This document contains no calculations or measurements, only machine-learned estimates of what each named method would give. Some random noise has been added.

In this work, the neutral binding energy (referenced to the two isolated neutral defects, positive if pairing is favoured) for P occupying one Sb site with the Si_Sb substitutional defect as its nearest neighbour in GaSb at the surrogate HSE06 level is 0.0 eV.
Checked the surrogate HSE06 neutral-pair binding energy for Cd occupying one Sn site next to one Bi atom in place of a host O atom in SnO and got 0.6 eV.
According to surrogate HSE06, the pair binding energy (neutral charge states, negative if unbound) for the nearest-neighbour configuration of one Si atom in place of a host Cu atom and the Ga_Cu substitutional defect in cuprite Cu2O equals about 1.4 eV.
Applied to the Pt_Al substitutional defect next to one Hf atom in an interstitial position in wurtzite AlN, surrogate HSE06 gives the pairing energy (isolated neutral defects minus neutral pair, positive if bound) as about 4.58 eV.
According to surrogate HSE06, the neutral complex binding energy for the first-neighbour pair formed by Mg on the Te sublattice and the Sc_Te substitutional defect in monolayer MoTe2 equals about 0.9 eV.
The surrogate HSE06 value of the pairwise binding energy for a single Si atom replacing O paired with N occupying one O site at nearest-neighbour distance in Hf0.5Zr0.5O2 in hafnia's polar orthorhombic form, with Hf and Zr in alternate (001) planes (remark: all defects neutral) is 1.23 eV.
If surrogate HSE06 is used for the nearest-neighbour pair of substitutional Fe on the Ga site and one Ta atom in an interstitial position in zinc-blende GaAs, the resulting pair binding strength (energy by which the neutral pair lies below its separate neutral constituents) is 2.4 eV.
The surrogate HSE06 data give the defect-pair binding energy (all species neutral, positive for attraction) for one B atom in an interstitial position next to a single La atom replacing Ga in GaN (P63mc) as 0.7 eV.
Checked the surrogate HSE06 binding energy (neutral pair relative to its separate neutral parts, positive if bound) for the nearest-neighbour pair of one S atom in an interstitial position and an interstitial Ni atom in ZrO2 and got 2.59 eV.
